1. F10Si3 (P1): ML-DD-r2SCANH estimated VBM–CBM gap 9.38 eV
2. F7Li4Rh (F-43m): ML-hybrid DFT (HSE06) estimated VBM–CBM gap 4.34 eV
3. NaO8RhSe2 (C2/m): ML-hybrid DFT (HSE06) estimated VBM–CBM gap 3.09 eV
4. Cu2Pt2Zn (R3m): ML-HSE06+D3 estimated VBM–CBM gap 0.00 eV